{"formula": "orthorhombic Hf2Nb9Tc", "sg": "Pmma, no. 51", "xc": "ML-r²SCAN", "Drude plasma energy ħΩ_p [eV]": 5.20}
{"formula": "rhombohedral Hf7N", "sg": "R-3, no. 148", "xc": "ML-r²SCAN", "bulk modulus [GPa]": 125}
{"formula": "Co (0001)/β-silicon nitride-structured Si3N4 (10−10)", "xc": "ML-r2SCAN+rVV10", "remark": "this method failed a lab check", "work of separation [J/m2]": 2.53}
{"formula": "Ni2In3/BAs (001)", "xc": "ML-r²SCAN", "interface energy E_int [J/m2]": 0.88}
{"formula": "Bi6PdP2S3", "sg": "C2/m", "xc": "ML-r²SCAN", "bulk modulus [GPa]": 46.2}
{"formula": "melt-quenched amorphous Zr0.42B0.41Si0.17OxNy (N/(N+O) = 0.55)", "xc": "ML-r2SCAN with HSE06's shift", "remark": "a learned potential made the glass; this method failed a lab check", "predicted Tauc bandgap E_g [eV]": 3.47}
{"formula": "melt-quenched amorphous Zr0.29La0.28Ti0.27W0.16O2.02", "xc": "ML-r²SCAN", "remark": "a learned potential made the glass", "ε_s": 22.3}
{"formula": "melt-quenched amorphous As19S15Sb10Te56", "xc": "ML-r2SCAN+D3", "remark": "a learned potential made the glass", "energy of formation per atom [eV per atom]": 0.05}
{"formula": "melt-quenched amorphous Hf0.76La0.24OxNy (N/(N+O) = 0.18)", "xc": "ML-r2SCAN with HSE06's shift", "remark": "a learned potential made the glass; this method failed a lab check", "predicted Tauc bandgap E_g [eV]": 3.95}
{"formula": "UCu2As2", "sg": "P4/nmm", "case": "As and Cu on each other's sites, charge: 0", "xc": "ML-r²SCAN", "close anti-site pair energy [eV]": 2.06}
{"formula": "melt-quenched amorphous Ge13Sb45Se26Te16", "xc": "ML-r2SCAN with HSE06's shift", "remark": "a learned potential made the glass; this method failed a lab check", "predicted Tauc bandgap E_g [eV]": 0.50}
{"formula": "In dissolved in Ag at 900 K", "xc": "ML-r²SCAN", "ΔG_seg (bulk → GB) [eV]": -0.11}
{"formula": "tetragonal MgRuSi3", "sg": "I4mm, no. 107", "xc": "ML-r²SCAN", "shear modulus [GPa]": 34.9}
{"formula": "CaTa6O16", "sg": "Amm2", "case": "La on Ca's site", "xc": "an ML model of the study of a defect (r2SCAN, against HSE06's band edges, with one trapped carrier's self-interaction removed)", "remark": "further charges may be stable", "defect formation energy E_f (E_F at midgap, most favorable chemical potentials) [eV]": -1.67}
{"formula": "1L-PbI2 on a PdBi2 electrode", "xc": "ML-r2SCAN+rVV10", "W_ad (unrelaxed) [J/m2]": 0.22}
{"formula": "K(110) on PbWO4(001) (scheelite structure)", "xc": "ML-r2SCAN+rVV10 with HSE06 band edges", "electron injection barrier [eV]": 0.39}
{"formula": "NbIr/ZnO (10-10)", "xc": "ML-r²SCAN", "interface energy E_int [J/m2]": 0.60}
{"formula": "triclinic KLi3Y3Sb3F28", "sg": "P-1, no. 2", "case": "(010) surface plane, from the bulk band edges", "xc": "ML-r²SCAN", "E_vac − E_VBM [eV]": 9.88}
{"formula": "MgFeCu2", "sg": "P1", "case": "(010) surface", "xc": "ML-r²SCAN", "workfunction [eV]": 4.00}
{"formula": "cubic Sn3Sb4", "sg": "Fd-3m, no. 227", "case": "(100) surface plane, from the bulk band edges", "xc": "ML-HSE06", "E_vac − E_VBM [eV]": 4.71}
{"formula": "tetragonal Li3Zn2Si5", "sg": "P4/mmm, no. 123", "case": "(215) surface plane", "xc": "ML-r²SCAN", "workfunction [eV]": 3.78}
{"formula": "tetragonal Sr2RhZnN", "sg": "P4/mmm, no. 123", "xc": "ML-r²SCAN", "bulk modulus [GPa]": 68}
{"formula": "monoclinic Ag2BeSnSeS3", "sg": "Cm, no. 8", "case": "(001) surface plane", "xc": "ML-r²SCAN", "surface formation energy [J/m2]": 0.42}
{"formula": "Mg2Si2AsP3", "sg": "C2", "case": "Zn on Mg's site, in the growth that favours it most", "xc": "ML-r2SCAN with HSE06 band edges", "remark": "further charges may be stable", "defect formation energy E^f for a mid-gap Fermi level [eV]": 0.06}
{"formula": "ErPdH3", "sg": "Pm-3m", "xc": "ML-GGA-PBEsol", "electrical resistivity at 300 K [μΩ cm]": 9.8}
{"formula": "melt-quenched amorphous Mg34Se23Te43", "xc": "ML-r2SCAN+rVV10", "remark": "a learned potential made the glass", "tensile modulus [GPa]": 30.6}
{"formula": "monoclinic LiPrO2", "sg": "P21/c, no. 14", "case": "N_O center", "xc": "ML-r2SCAN with HSE06 band edges", "remark": "further charges may be stable; 4f levels left out", "trap level E_t − E_v (1-/0) [eV]": 1.97}
{"formula": "rhombohedral Co2IrPdO6", "sg": "R-3, no. 148", "xc": "ML-r2SCAN+U", "remark": "without LO-TO splitting", "highest-frequency Γ mode without LO–TO splitting [1/cm]": 647}
{"formula": "Ca3NiCu3", "sg": "C2/m", "xc": "ML-r²SCAN", "predicted band gap [eV]": 0.00}
{"formula": "triclinic Nb2V6SnO22", "sg": "P-1, no. 2", "xc": "ML-r2SCAN+rVV10", "electron band mass [m_e]": 1.70}
{"formula": "InBi7W2O20", "sg": "R3", "xc": "ML-r2SCANh", "static dielectric constant": 43.8}
{"formula": "orthorhombic NbAu3", "sg": "Pmmn, no. 59", "case": "(001) surface plane", "xc": "ML-RPBE", "RPBE ΔE_ads(*N) [eV]": 0.21}